Estimates from a network trained on simulations (not calculations)

Calculations on LiBaGaP2 (lithium barium gallium phosphide) [C2/m, no. 12] with ML-r2SCAN yield a m_h* of 0.70 m₀.
Calculations on Mn2GaCr3S8 (manganese gallium chromium sulfide) [R-3m, no. 166] with ML-HSE06 with spin-orbit coupling where it matters, averaged at 300 K yield an avg. m_h* at the HSE06 level of 1.81 m₀.
Calculations on C10H8AgN3O2 [P43212, no. 96] with ML-r2SCAN+rVV10 yield a m_h* of 7.3 m₀.
With ML-r2SCAN, we obtain for NaSrP (sodium strontium phosphide) [P63/mmc, no. 194] a m_h* of 0.50 m₀.
Calculations on Rb2TiF8 (rubidium titanium fluoride) [C2/m, no. 12] with ML-r2SCAN yield a m_h* of 15.3 m₀.
Calculations on Li2RuO2F4 [C2/m] with ML-r2SCAN+rVV10 yield a m_h* of 9.4 m₀.
With ML-r2SCAN+rVV10, we obtain for Cs5H2F3 [P3121, no. 152] a m_h* of 6.3 m₀.
With ML-r2SCAN+rVV10, we obtain for Rb3NbSe4 (rubidium niobium selenide) [Pnma, no. 62] a m_h* of 2.94 m₀.
Calculations on AcBi5O9 (actinium bismuth oxide) [Cm, no. 8] with ML-HSE06 with spin-orbit coupling where it matters, averaged at 300 K yield an avg. m_h* at the HSE06 level of 2.74 m₀.
Calculations on K6OSe2 [P-3m1, no. 164] with ML-r2SCAN yield a m_h* of 9.7 m₀.
Calculations on ScZn3N3 (scandium zinc nitride) [P-1, no. 2] with ML-r2SCAN yield a m_h* of 0.98 m₀.
Calculations on Rb2Li3AlO4 (rubidium lithium aluminum oxide) [Ibam, no. 72] with ML-r2SCAN yield a m_h* of 4.0 m₀.